Estimated by a model fitted to DFT

Task: estimate the ML-estimated r2SCAN+rVV10 result for the hexagonal Pt2Si3(0001)/orthorhombic ScAlN2(010) [wurtzite (10-10)] interface (remark: this method failed a lab check: work of separation).
Answer: W_sep 2.77 J/m2

Q: What does ML-estimated r2SCAN+rVV10 give for the rhombohedral Bi(0001)/rhombohedral Ca2AsI(10-11) interface (remark: this method failed a lab check: work of separation)?
A: The W_sep is 0.3 J/m2.

Q: What does ML-estimated r2SCAN+rVV10 give for the tetragonal TaNi2(001)/trigonal HfS2(0001) interface (remark: this method failed a lab check: work of separation)?
A: The W_sep is 1.56 J/m2.

Task: estimate the ML-estimated r2SCAN+rVV10 result for the monoclinic BaO2H2(001)/cubic BaF2(111) interface.
Answer: W_sep 0.57 J/m2

Q: What does ML-estimated r2SCAN+rVV10 give for the cubic AuZn(100)/tetragonal TaO2(110) interface?
A: The W_sep is 1.54 J/m2.

Task: estimate the ML-estimated r2SCAN+rVV10 result for the tetragonal Sm2O2Te(102)/rhombohedral BiI3(01-12) interface.
Answer: W_sep 0.48 J/m2

Q: What does ML-estimated r2SCAN+rVV10 give for Pmmn Cu3Sn(001) on R-3m PtCoO2(01-12)?
A: The W_sep is 1.59 J/m2.

Task: estimate the ML-estimated r2SCAN+rVV10 result for the cubic V3Sb(110)/cubic RhSi(110) interface.
Answer: W_sep 5.21 J/m2

Task: estimate the ML-estimated r2SCAN+rVV10 result for the cubic Cr(100)/monoclinic AlWO4(20-1) interface (remark: this method failed a lab check: work of separation).
Answer: W_sep 1.46 J/m2

Q: What does ML-estimated r2SCAN+rVV10 give for the tetragonal TiAlN2(110) [rock salt (100)]/monoclinic ZrTe3(001) interface?
A: The W_sep is 1.12 J/m2.

Task: estimate the ML-estimated r2SCAN+rVV10 result for Fm-3m Ag(110) on P63/mmc BaAgP(0001) (remark: this method failed a lab check: work of separation).
Answer: W_sep 0.79 J/m2

Q: What does ML-estimated r2SCAN+rVV10 give for the orthorhombic V2C(111)/orthorhombic P(010) interface (remark: this method failed a lab check: work of separation)?
A: The W_sep is 3.06 J/m2.